Surrogate-model predictions

According to ML-predicted HSE06, substitutional Si on the Ga site paired with a single Zr atom replacing Ga at nearest-neighbour distance in zinc-blende GaAs (space group F-43m) has a binding energy evaluated at the conduction band's bottom of -0.22 eV.

According to estimated HSE06, Na occupying one Ga site and a single Mg atom replacing Ga on neighbouring sites in crystalline InGaZnO4, with Ga and Zn ordered in rows has a binding energy at E_F = mid-gap of -0.66 eV.

At the ML-HSE06 level, a complex of Si substituting for La and K substituting for La at nearest-neighbour separation in A-La2O3 (remark: shallow levels aren't counted) shows a thermodynamic +2/+1 level above the valence band of 0.3 eV.

At the estimated HSE06 level, a complex of C at a N site and a K atom at an interstitial site in β-Si3N4 (space group P63/m) shows a charge-neutral pair binding energy of 4.34 eV.

According to ML-estimated HSE06, the La_Hf-Cr_i complex in polar orthorhombic HfO2 (space group Pca21) (remark: shallow levels aren't counted) has a 0/-1 level relative to the VBM of 3.99 eV.

At the ML-HSE06 level, Cl on As's site next to In on B's site in cubic BAs (space group F-43m) shows a charge-neutral pair binding energy of 0.98 eV.

At the estimated HSE06 level, the H_i-Na_i pair in silicon shows a binding energy with the Fermi level at mid-gap of 0.55 eV.

At the ML-HSE06 level, Cl on N's site next to interstitial Be in wurtzite GaN shows a neutral-state association energy of 0.58 eV.

According to ML-estimated HSE06, W atom at an interstitial site in the +3 charge state in In2O3 (bixbyite) has a migration barrier of 1.88 eV.

At the ML-estimated HSE06 level, one H atom in an interstitial position next to the N_O substitutional defect in rutile SnO2 (remark: shallow levels aren't counted) shows a +1/0 ionization level above the VBM of 1.03 eV.

At the ML-estimated HSE06 level, W on Sn's site next to a vacancy of O in litharge-type SnO (remark: shallow levels aren't counted) shows a ε(+1/0) referenced to the valence band edge of 0.56 eV.

According to estimated HSE06, the Al_Zn-Zr_Zn complex in zinc-blende ZnS (space group F-43m) has a binding energy (positive if they attract) (Al_Zn(+1) + Zr_Zn(+2) → Al_Zn–Zr_Zn(+3)) of -0.73 eV.

At the estimated HSE06 level, a K_Ge substitution beside I on the O site in rutile GeO2 (space group P42/mnm) (remark: shallow levels aren't counted) shows a location of ε(+1/0) above the valence band edge of 1.1 eV.

According to ML-predicted HSE06, the nearest-neighbour pair of substitutional Sn on the Zn site and the Hf_Zn substitutional defect in zinc-blende ZnSe has a E_B (neutral) of 0.41 eV.

According to ML-HSE06, the Li_i defect directly beside Si on the Zn sublattice in wurtzite ZnO has a binding energy with the Fermi level at mid-gap of -1.03 eV.

According to ML-HSE06, vacancy-mediated In diffusion in SiC (space group P63mc) (4H, on Si's site, paired with a vacancy of Si, charge -2) has a migration barrier of 3.65 eV.